Output of a DFT surrogate for real and hypothetical materials

According to ML-r²SCAN+rVV10 with HSE06 band edges, rhombohedral BaGeF6(10-10) covered by cubic ScB12(110), coincidence cell 4 (remark: this method failed a lab check) has an Ec − EF at the interface of 1.67 eV.

At the ML-r²SCAN+rVV10 with HSE06 band edges level, c-BN(110) covered by tetragonal Sn(100) (remark: this method failed a lab check) shows an Ec − EF at the interface of 2.26 eV.

According to ML-r²SCAN+rVV10 with HSE06 band edges, orthorhombic InBr(110) covered by cubic Ir3Ge7(110) (remark: this method failed a lab check) has an Ec − EF at the interface of 0.87 eV.

According to ML-r²SCAN+rVV10 with HSE06 band edges, monoclinic In2Ge2O7(110) covered by cubic Fe(111) (remark: this method failed a lab check) has an Ec − EF at the interface of 0.10 eV.

According to ML-r²SCAN+rVV10 with HSE06 band edges, cubic BaS(100) covered by AlB2-type YSi2(10-10) (remark: this method failed a lab check) has an Ec − EF at the interface of 0.85 eV.

According to ML-r²SCAN+rVV10 with HSE06 band edges, cubic BaS(100) covered by hexagonal Tm(0001) (remark: this method failed a lab check; 4f levels left out) has an Ec − EF at the interface of 0.05 eV.

According to ML-r²SCAN+rVV10 with HSE06 band edges, tetragonal Pb2ZrTiO6(100) [perovskite (110)] covered by fcc Cu(110) (remark: this method failed a lab check) has an Ec − EF at the interface of 0.91 eV.

At the ML-r²SCAN+rVV10 with HSE06 band edges level, tetragonal ZnSiAs2(110) covered by body-centered tetragonal In(101) (remark: this method failed a lab check) shows an Ec − EF at the interface of 1.13 eV.

At the ML-r²SCAN+rVV10 with HSE06 band edges level, Cmcm ScGe2(010) on P-4m2 AlInAs2(001) [zincblende (100)] (remark: this method failed a lab check) shows an Ec − EF at the interface of 0.57 eV.

At the ML-r²SCAN+rVV10 with HSE06 band edges level, Fm-3m LaSe(100) on F-43m CdTe(110) (remark: this method failed a lab check) shows an Ec − EF at the interface of 0.06 eV.

At the ML-r²SCAN+rVV10 with HSE06 band edges level, orthorhombic PbCl2(001) covered by tetragonal TaO2(100) (remark: this method failed a lab check) shows an Ec − EF at the interface of 0.47 eV.

At the ML-r²SCAN+rVV10 with HSE06 band edges level, P6/mmm TaB2(0001) on Pmc21 AlGaN2(010) [wurtzite (10-10)] (remark: this method failed a lab check) shows an Ec − EF at the interface of 1.70 eV.

According to ML-r²SCAN+rVV10 with HSE06 band edges, CdSb-type ZnAs(001) covered by orthorhombic Pt2Ge3(100) (remark: this method failed a lab check) has an Ec − EF at the interface of 0.78 eV.

According to ML-r²SCAN+rVV10 with HSE06 band edges, orthorhombic RuP2(010) covered by cubic Mo3Ga(100) (remark: this method failed a lab check) has an Ec − EF at the interface of 0.03 eV.

According to ML-r²SCAN+rVV10 with HSE06 band edges, cubic BAs(110) covered by cubic La(111), coincidence cell 3 (remark: this method failed a lab check) has an Ec − EF at the interface of 1.30 eV.

At the ML-r²SCAN+rVV10 with HSE06 band edges level, Pnnm Pd2B(101) on I41/amd TaBO4(110) (remark: this method failed a lab check) shows an Ec − EF at the interface of 1.11 eV.

At the ML-r²SCAN+rVV10 with HSE06 band edges level, sulvanite-type Cu3VSe4(110) covered by orthorhombic Co2Si(001) (remark: this method failed a lab check) shows an Ec − EF at the interface of 0.75 eV.

At the ML-r²SCAN+rVV10 with HSE06 band edges level, zinc-blende AlSb(110) covered by δ-NbN(100) (remark: this method failed a lab check) shows an Ec − EF at the interface of 1.15 eV.

At the ML-r²SCAN+rVV10 with HSE06 band edges level, rhombohedral MoS2(0001) covered by CsCl-type HoHg(110) (remark: this method failed a lab check; 4f levels left out) shows an Ec − EF at the interface of 0.44 eV.

According to ML-r²SCAN+rVV10 with HSE06 band edges, cubic BAs(100) covered by hexagonal Pd2Si(11-21), coincidence cell 2 (remark: this method failed a lab check) has an Ec − EF at the interface of 1.54 eV.

At the ML-r²SCAN+rVV10 with HSE06 band edges level, anti-Ruddlesden-Popper Ca4P2O(001) covered by Heusler Co2FeGa(100), coincidence cell 2 (remark: this method failed a lab check) shows an Ec − EF at the interface of 0.21 eV.

At the ML-r²SCAN+rVV10 with HSE06 band edges level, monoclinic ZrS3(001) covered by marcasite-type CuSe2(010) (remark: this method failed a lab check) shows an Ec − EF at the interface of 0.56 eV.

According to ML-r²SCAN+rVV10 with HSE06 band edges, rhombohedral AlF3(10-11) covered by MAX-phase Zr2InN(0001) (remark: this method failed a lab check) has an Ec − EF at the interface of 2.91 eV.

At the ML-r²SCAN+rVV10 with HSE06 band edges level, tetragonal SnO(001) covered by fcc Al(111) (remark: this method failed a lab check) shows an Ec − EF at the interface of -0.17 eV.